Q: What does ML-DFT-r2SCAN give for a dilute Zn impurity in Si (I4_1/amd)?
A: The heat of solution from its element is 0.65 eV.

Q: What does ML-r2SCAN+rVV10 give for K2NaLi3S3 (Imm2) (at 300 K)?
A: The isotopically pure lattice thermal conductivity is 2.43 W/(m K).